Rough figures, taken from calculations and perturbed at random

With approximate HSE06, we obtain for the (F(O)–N(i)) defect complex in baddeleyite-type HfO2 (remark: F_O–N_i can rearrange into a lower defect) a (3+/2+) level relative to the valence band maximum of 1.64 eV. With approximate HSE06, we obtain for the (Sc(Hf)–Y(Hf)) defect complex in ordered Hf0.5Zr0.5O2 (space group Pc) (atomically ordered alloy) (remark: the host may rearrange around Sc_Hf–Y_Hf(+1)) a (1+/0) level relative to the valence band maximum of 0.16 eV.